ML estimates (not first-principles results).

Crystal	Theory	Remark	Electron Schottky barrier [eV]
hexagonal La(0001) on top of BaTe2(112)	ML-r2SCAN+rVV10 with HSE06 band edges	this method failed a lab check	0.25